Estimates from a network trained on simulations (not first-principles results)

[ML-r2SCAN+rVV10] non-crystalline Se64Ge23Sb13 (remark: a learned potential made the glass): energy of formation = -0.2 eV atom⁻¹
[ML-r2SCAN+rVV10] non-crystalline CaO-SiO2-ZrO2 (molar ratio 41:34:25) (remark: a learned potential made the glass): energy of formation = -3.3 eV atom⁻¹
[ML-r2SCAN+rVV10] non-crystalline In2O3-HfO2-Ga2O3-ZnO (molar ratio 35.6:37:12.6:14.8) (remark: a learned potential made the glass): energy of formation = -2.3 eV atom⁻¹
[ML-r2SCAN+rVV10] non-crystalline ZnO-SiO2-Ga2O3 (molar ratio 64.4:24.4:11.1) (remark: a learned potential made the glass): energy of formation = -2.1 eV atom⁻¹
[ML-r2SCAN+rVV10] non-crystalline SrO-ZrO2-Ta2O5 (molar ratio 70.2:23.4:6.4) (remark: a learned potential made the glass): energy of formation = -3.3 eV atom⁻¹
[ML-r2SCAN+rVV10] non-crystalline In2O3/Ga2O3-doped ZnO (13.5 mol% In2O3 and 9.2 mol% Ga2O3) (remark: a learned potential made the glass): energy of formation = -1.7 eV atom⁻¹
[ML-r2SCAN+rVV10] non-crystalline SiO2-CaO-P2O5 (molar ratio 87:9.3:3.6) (remark: a learned potential made the glass): energy of formation = -3.0 eV atom⁻¹
[ML-r2SCAN+rVV10] non-crystalline Ga2O3-Y2O3-Lu2O3 (molar ratio 56:38:6) (remark: a learned potential made the glass): energy of formation = -2.8 eV atom⁻¹